Sr2MoO4 in Pbca
functional: ML-r²SCAN+U
mean electron mass: 2.5 electron masses

tetragonal CuAgPO4 in I-4
functional: ML-r2SCAN
mean electron mass: 12 electron masses

triclinic Ba4H5C4N10Cl in P-1
functional: ML-r²SCAN+rVV10
mean electron mass: 2.0 electron masses

trigonal RuTiBiO6 in P312
functional: ML-r2SCAN
mean electron mass: 2.6 electron masses

hexagonal UNd3O6Cl3 in P6_3/m
functional: ML-r2SCAN
mean electron mass: 6 electron masses

orthorhombic Li7SbTe2 in Imm2
functional: ML-r2SCAN
mean electron mass: 0.4 electron masses

monoclinic Tc2O5Cl4 in P2_1/c
functional: ML-r²SCAN+rVV10
mean electron mass: 20 electron masses

triclinic Te10H16Se5O5 in P-1
functional: ML-r²SCAN+rVV10
mean electron mass: 0.5 electron masses

tetragonal CuRb2Br4 in I-42m
functional: ML-r²SCAN+rVV10
mean electron mass: 6 electron masses

SmGaO3 in Pnma
functional: ML-r²SCAN+rVV10
mean electron mass: 0.4 electron masses

triclinic C10H20N4O3 in P-1
functional: ML-r²SCAN+rVV10
mean electron mass: 7 electron masses

cubic Ca2C in Fm-3m
functional: ML-r2SCAN
mean electron mass: 0.4 electron masses

triclinic Sn2ScHf2H3O11 in P-1
functional: ML-r2SCAN
mean electron mass: 0.5 electron masses

Na6Tl3In3Te8S4 in P-1
functional: ML-r²SCAN+rVV10
mean electron mass: 0.4 electron masses

tetragonal SnGa4As2Te in I-42m
functional: ML-HSE06 with spin-orbit coupling where it matters, over all directions
mean electron mass: 0.06 electron masses

C15H13FN2O3 in P-1
functional: ML-r²SCAN+rVV10
mean electron mass: 7 electron masses

monoclinic Bi2Ca2Ba2Po in Cm
functional: ML-r²SCAN+rVV10
mean electron mass: 0.5 electron masses

orthorhombic Ti2Mg2SrO7 in Imm2
functional: ML-r2SCAN
mean electron mass: 2.0 electron masses

BiCoIO6 in P42nm
functional: ML-r²SCAN+U
mean electron mass: 0.8 electron masses

RbMnCl3 in Pnma
functional: ML-r²SCAN+U
mean electron mass: 4 electron masses

orthorhombic HfCrCuS4 in Imma
functional: ML-r2SCAN
mean electron mass: 0.4 electron masses

rhombohedral UNp2O7 in R-3m
functional: ML-r2SCAN
mean electron mass: 6 electron masses

triclinic TaTlH2Cl8 in P-1
functional: ML-r²SCAN+rVV10
mean electron mass: 3 electron masses

cubic ordered Cd0.75Zn0.25O in P-43m
functional: ML-r2SCAN
mean electron mass: 0.11 electron masses